Approximate values from a learned model (not first-principles results)

Formula & Symmetry & System & Theory & Remark & Result \\
\hline
amorphous Al33Ta25Sc24Si18 oxide & - & - & ML-HSE06 & a learned potential made the glass & predicted gap with tail states 5.15 eV \\
Pd6Si2C & P-62m & - & ML-PBEsol & - & resistivity at 300 K 23.8 μΩ cm \\
Rb8Li8Zn7Te2PbO22 & #8 & - & ML-r2SCAN & - & predicted band gap 2.13 eV \\
Si3Tc–a-Al2O3 interface, with 4.5 O/nm² at the interface & - & - & ML-r2SCAN & a learned potential made the glass & unrelaxed work of separation 2.34 J/m² \\
SrCu3Si5HgO15 & #6 & - & ML-r2SCAN+U and HSE06 & - & static dielectric constant 7.2 \\
ScMn3Si & #11 & - & ML-r2SCAN & - & bulk modulus 79 GPa \\
Ru (0001) (P63/mmc)/Ta4N5 (001) (I4/m) interface & - & - & ML-r2SCAN+rVV10 & this method failed a lab check & work of separation 3.43 J/m² \\
Na2Ca(O2)2 & #71 & - & ML-r2SCAN+rVV10 & - & mean electron effective mass 0.79 electron masses \\
AgPH2S4 & #1 & - & ML-r2SCAN & - & mean lattice thermal conductivity with one isotope of each element at 300 K by the Boltzmann equation in r2SCAN 0.78 W/(m K) \\
Cu2CdSnSe3S & #8 & interstitial fluorine & an ML model of the study of a defect (r2SCAN, against HSE06's band edges) & further charges may be stable & defect's formation energy in mid-gap, under the growth that favours it 1.21 eV \\
Sm2O2Te (103) (I4/mmm) grown on NaCl (100) (Fm-3m) & - & - & ML-r2SCAN+rVV10 with HSE06 band edges & 4f levels left out & valence offset (film less substrate) 3.93 eV \\
HfRu8 & #139 & - & ML-r2SCAN & - & predicted band gap 0.00 eV \\